{"formula": "monoclinic ErKO12P4", "sg": "P2_1, no. 4", "case": "at 300 kelvin", "xc": "ML-r2SCAN", "κ_lat without phonon-isotope scattering [W/mK]": 1.13}
{"formula": "rhombohedral O6Sr3Ti2", "sg": "R-3c, no. 167", "case": "at 300 kelvin", "xc": "ML-r²SCAN+U", "κ_lat without phonon-isotope scattering [W/mK]": 4.3}
{"formula": "Ga8SbAs7", "sg": "F-43m", "case": "temperature: 300", "xc": "ML-r²SCAN+rVV10", "isotopically pure average lattice thermal conductivity at 300 K (r2SCAN, BTE) [W/mK]": 32.1}
{"formula": "monoclinic Ga2In6S9Se3", "sg": "P2_1/c, no. 14", "case": "at 300 kelvin", "xc": "ML-r²SCAN+rVV10", "κ_lat without phonon-isotope scattering [W/mK]": 1.25}
{"formula": "K3Ta3O6(YO3)2", "sg": "Cm", "xc": "ML-r2SCAN", "isotopically pure average lattice thermal conductivity at 300 K (r2SCAN, BTE) [W/mK]": 2.82}
{"formula": "tetragonal disilicon carbide", "sg": "P4_32_12, no. 96", "case": "temperature: 300", "xc": "ML-r2SCAN", "isotopically pure average lattice thermal conductivity at 300 K (r2SCAN, BTE) [W/mK]": 77}
{"formula": "monoclinic NaO2S", "sg": "P2/c, no. 13", "xc": "ML-r2SCAN", "isotopically pure average lattice thermal conductivity at 300 K (r2SCAN, BTE) [W/mK]": 1.48}
{"formula": "orthorhombic K2S2Se", "sg": "Cmc2_1, no. 36", "xc": "ML-r²SCAN+rVV10", "isotopically pure average lattice thermal conductivity at 300 K (r2SCAN, BTE) [W/mK]": 1.14}
{"formula": "orthorhombic AlO4ScZn", "sg": "Imma, no. 74", "case": "at 300 kelvin", "xc": "ML-r2SCAN", "κ_lat without phonon-isotope scattering [W/mK]": 15.7}
{"formula": "BaNa2CdO3", "sg": "P4122", "case": "at 300 K", "xc": "ML-r2SCAN", "κ_lat without phonon-isotope scattering [W/mK]": 2.10}
{"formula": "orthorhombic CsHg2InSe4", "sg": "Pmn2_1, no. 31", "xc": "ML-r2SCAN", "isotopically pure average lattice thermal conductivity at 300 K (r2SCAN, BTE) [W/mK]": 0.319}
{"formula": "triclinic Mo2O4Sr", "sg": "P-1, no. 2", "case": "temperature: 300", "xc": "ML-r2SCAN", "isotopically pure average lattice thermal conductivity at 300 K (r2SCAN, BTE) [W/mK]": 14.0}